These calculated values have been blurred a little, so none is exact

Task: estimate the approximate HSE06 hybrid DFT result for the Sr–Si complex (Sr_{Hf}–Si_{Hf}) in baddeleyite-type HfO2 (remark: the host may rearrange around Si_Hf–Sr_Hf(+1); a lower state of Si_Hf–Sr_Hf(+1) may be missing; the host may rearrange around Si_Hf–Sr_Hf(0)).
Answer: ε(+1/0) − Ev 0.68 eV

Task: estimate the approximate HSE06 hybrid DFT result for the W–Sc complex (W_{Hf}–Sc_{Hf}) in HfZrO4 (space group Pc, monoclinic) (ordered alloy structure).
Answer: ε(0/-1) − Ev 4.05 eV